ML estimates for known or invented materials:

[ML-r2SCAN+rVV10] 63SiO₂–21.9Al₂O₃–15.1P₂O₅ glass (mol%) (remark: a learned potential made the glass): average coordination number of the cations = 4.06